# Machine-learning estimates (not simulated directly)

La3Ni2CoZn3 (P-62m, no. 189) / ML-DFT-r2SCAN / elastic modulus c13 59 GPa
BaSr2Si2Au (Pmmm, no. 47) / ML-DFT-r2SCAN / longitudinal sound velocity 3.7 km/s
SrCu2BiS4 (I-42m) / ML-DFT-r2SCAN / Im ε_inter at ħω = 5 eV 6.8
BaFe3In2 (Cmcm, no. 63) / ML-DFT-r2SCAN / real permittivity ε′ at 633 nm -1
Na4CdPb2S6 (P1, no. 1) / ML-DFT-r2SCAN / max. e31,f (clamped film) 0.4 C/m2
Rb2MoO3(SO3) (Pnma, no. 62) / ML-DFT-r2SCAN / r2SCAN-calculated gap in the absence of spin-orbit effects 3.2 eV
ZrPd5Sb (P4/mmm, no. 123) / ML-DFT-r2SCAN / ρ × λ (best axis) 26 ×10⁻¹⁶ Ω m²
MgTi5O11 (Cmc21, no. 36) / ML-r²SCAN shifted to the HSE06 gap / refractive index at a wavelength of 589 nm 2.3
CrHf2N3 (P4/nmm) / ML-DFT-r2SCAN / N(EF) 0.21 per eV per atom
KCrTiS4 (Cm, no. 8) / ML-r²SCAN and PBEsol+U / maximum piezoelectric energy-harvesting figure of merit (FOM) 1.2 GPa
Sr2Zn2AgP3 (P63/mmc, no. 194) / ML-DFT-r2SCAN / vibrational energy at 0 K 30 meV atom⁻¹
IrAs2O5 (Cmm2, no. 35) / ML-r²SCAN+rVV10 / crystal density 6.4 g cm⁻³
Cs3Mg2Al6Si2BiP10 (P-1, no. 2) / ML-DFT-HSE06 / estimated minimum vertical gap between the valence and conduction bands 1.8 eV
Zr3Ge (110)/tetragonal YSi2 (101) stack / ML-r²SCAN+rVV10 / V_CPD -0.2 eV
Ge2H6N4NaO4P (C2/c, no. 15) / ML-r²SCAN+rVV10 / longitudinal sound velocity 4.2 km/s
Sr3YC4 (C2/m, no. 12) / ML-DFT-r2SCAN / hyperbolic window width 0.00 eV
HgGa4Sb4Se (R3m, no. 160) / ML-HSE06+D3 / estimated minimum vertical gap between the valence and conduction bands 0.6 eV
KCuAgSnSO3 (P3m1, no. 156) / ML-r²SCAN+rVV10 / spectral reflectance R(λ) at 450 nm 14 %
Mg3LaNi (C2/m, no. 12) / ML-DFT-r2SCAN / DOS at EF with SOC 0.52 per eV per atom
Ca2SiO4 (C2S) (Imma, no. 74) / ML-DFT-r2SCAN / effective hole mass for density of states calculations 4 mₑ
Pm-3m LuPd(110) on Fm-3m LuN(100) / ML-r²SCAN+rVV10 / potential step due to the interface dipole 0.7 eV
Li2CaP4O12 (P4/nbm, no. 125), for T = 300 K / ML-DFT-r2SCAN / lattice heat conductivity 4 W/m-K
Ga7P3 (P63mc) / ML-DFT-r2SCAN (remark: probably metallic, and in good metals electrons carry most of the heat) / glass limit of κ_lat 0.77 W/m-K
amorphous Si0.61Zn0.28Zr0.11O1.72 / ML-r²SCAN+rVV10 (remark: a learned potential made the glass) / mean bond distance 1.78 angstrom